Within ML-HSE06 hybrid DFT, Li9Ga4FeB12O30 (Cm) is found to have a predicted E_gap of 4.14 eV.

GaAl4P5 (I-4) was studied in ML-HSE06 hybrid DFT, where its predicted E_gap equals 2.30 eV.